At the ML-r²SCAN level, orthorhombic Ba2Zn3Ga (Fmmm, #69) shows an incompressibility of 33.2 GPa.